These calculated values have been blurred a little, so none is exact

approximate r2SCAN gives interstitially diffusing W carrying total charge +2 in garnet Y3Al5O12 (unpaired electrons: 2) a migration barrier (in all three dimensions) of 1.21 eV.
approximate HSE06 gives a nearest-neighbor pair of interstitial hydrogen and chlorine on the oxygen site in β-Ga2O3 a neutral-state association energy of -0.04 eV.
approximate HSE06 predicts that the C_Si-Mg_Si pair in low quartz (SiO2) (remark: C_Si–Mg_Si can rearrange into a lower defect) has a binding energy of the complex formed via C_Si(0) + Mg_Si(-1) → C_Si–Mg_Si(-1) of 1.66 eV.
approximate HSE06 gives Au on Si's site next to In on Si's site in diamond cubic Si in Fd-3m a binding energy (positive if they attract) (Au_Si(-1) + In_Si(-1) → Au_Si–In_Si(-2)) of 0.1 eV.
approximate HSE06 predicts that Na on Cd's site next to a vacancy of Cd in zinc-blende CdTe has a 0/-1 level, VBM-referenced of 0.35 eV.
approximate HSE06 gives an extra, interstitial hydrogen atom beside zinc substituting for indium in zinc-blende InP in F-43m a E_B (neutral) of 2.54 eV.
approximate HSE06 gives a nearest-neighbor pair of Al in place of one Ga atom and Al substituting for Ga in wurtzite GaN a binding energy of the neutral pair of -0.12 eV.
approximate HSE06 predicts that a complex of substitutional B on the C sublattice and a V_C vacancy in diamond (C) has an association energy for B_C(-1) + v_C(+2) → B_C–v_C(+1) of 3.58 eV.
approximate HSE06 gives one Se atom in place of a host As atom in the first coordination shell of one Mg atom in place of a host Ga atom in cubic GaAs a binding energy (positive if they attract) (between neutral defects) of 2.16 eV.
approximate HSE06 predicts that Si on C's site next to interstitial O in 4H-SiC has a 0/-2 level below the conduction band minimum of 0.58 eV.
approximate HSE06 gives a nearest-neighbor pair of a Mo vacancy and F in place of one S atom in 2H-MoS2 in P63/mmc a binding energy for all-neutral constituents of 2.34 eV.
approximate HSE06 predicts that migration of interstitial Ta in YOF in R-3m (rhombohedral, charge +2, unpaired electrons: 1) (remark: In r2SCAN the search met a form with two or more host atoms on other elements' sites, 2.2 eV under the path's top) has a migration barrier (within the (0 0 1) plane) of 4.15 eV.
approximate HSE06 predicts that Si occupying one Al site in the first coordination shell of F on the O sublattice in rhombohedral LaAlO3 has a neutral binding energy of -0.88 eV.
approximate HSE06 predicts that the V_O defect as a nearest neighbour of Zr on the In sublattice in bixbyite In2O3 has a +3/+2 transition level relative to the CBM (downward) of 0.06 eV.
approximate HSE06 predicts that the F_O substitutional defect adjacent to C occupying one O site in alpha-Al2O3 in R-3c has a transition level above valence band (+2/+1) of 2.21 eV.
approximate HSE06 predicts that a nearest-neighbor pair of substitutional sulfur on the nitrogen sublattice and germanium at an aluminum site in wurtzite AlN has a transition level above valence band (0/-1) of 5.08 eV.
approximate HSE06 predicts that the 1NN complex of H at an interstitial site with one O atom in place of a host Se atom in bulk 2H-WSe2 has a binding energy (positive if they attract) (between neutral defects) of -0.17 eV.
approximate HSE06 gives a nearest-neighbor pair of Ge replacing a Si atom and Al substituting for Si in β-Si3N4 in P63/m a reaction energy gain for Al_Si(-1) + Ge_Si(0) → Al_Si–Ge_Si(-1) of 0.15 eV.
approximate HSE06 predicts that N on O's site next to Ta on Hf's site in HfO2 in Pca21 has a +1/0 transition level relative to the CBM (downward) of 4.31 eV.
approximate r2SCAN predicts that Cu substituting Zn and migrating via a Zn vacancy with charge -3 in ZnS (zinc-blende) (remark: The guest and the vacancy have formal charges of one sign, so they may repel, and be kept together only by the definition) has a rate-limiting migration barrier (in all three dimensions) of 1.32 eV.
approximate HSE06 predicts that Al substituting for Zr next to Ga replacing a Zr atom in monoclinic ZrO2 (remark: the host may rearrange around Al_Zr–Ga_Zr(+1); the host may rearrange around Al_Zr(+1)) has a defect-pair binding energy for Al_Zr(+1) + Ga_Zr(0) → Al_Zr–Ga_Zr(+1) of 1.59 eV.
approximate HSE06 predicts that mobile interstitial Cr, q = +3 in Hf0.5Zr0.5O2 in hafnia's polar orthorhombic form, with Hf and Zr in alternate (001) planes (unpaired electrons: 3) has a rate-limiting migration barrier (along [1 0 0]) of 3.6 eV.
approximate HSE06 gives interstitially diffusing Co carrying total charge +1 in bulk 2H-WS2 (unpaired electrons: 2) a rate-limiting migration barrier (within the (0 0 1) plane) of 0.26 eV.
approximate r²SCAN predicts that interstitial vanadium diffusion in MgO (magnesia) (+2 charge state, unpaired electrons: 3) (remark: In r2SCAN a form with the displaced host atom further from the guest, or the host further rearranged, lies up to 0.2 eV below the lowest compact form) has an E$_{mig}$ for 3D diffusion of 1.6 eV.
approximate HSE06 predicts that the La_Ca-Na_Ca complex in CaF2 in Fm-3m has a transition level below conduction band (0/-1) of 0.21 eV.
approximate HSE06 predicts that P on Ge's site next to P on Ge's site in germanium has a binding energy with pair and constituents neutral of 0.33 eV.
approximate HSE06 gives a Hf_Ge substitution paired with substitutional Y on the Ge sublattice in quartz-type GeO2 (remark: Hf_Ge–Y_Ge(0) is lower with its parts further apart; Hf_Ge–Y_Ge(-1) is lower with its parts further apart) a ε(0/-1) measured down from the conduction band edge of 3.13 eV.
approximate r2SCAN predicts that the Ga_Ni-V_Ni pair in NiSi2 (fluorite-type) (remark: In r2SCAN the search met a form with two or more host atoms on other elements' sites, 3.3 eV under the path's top; The r2SCAN search in 96 sites also met a path whose top is at only about 3.0 eV) has a migration barrier (in all three dimensions) of 3.65 eV.
approximate HSE06 gives a complex of lithium at a beryllium site and a V_O vacancy in wurtzite BeO in P63mc an energy of the +1/0 transition above the valence band top of 4.3 eV.
approximate HSE06 gives F on O's site next to F on O's site in bixbyite Y2O3 a stabilization energy of the pair in F_O(+1) + F_O(+1) → F_O–F_O(+2) of -0.04 eV.
approximate r²SCAN predicts that vacancy-mediated vanadium diffusion on the molybdenum sublattice in Mo (molybdenum) in Im-3m (bcc) has a migration barrier for 3D diffusion of 1.25 eV.
approximate HSE06 predicts that the As_B-Si_B pair in zinc-blende BAs has a thermodynamic +3/+2 level above the valence band of 0.68 eV.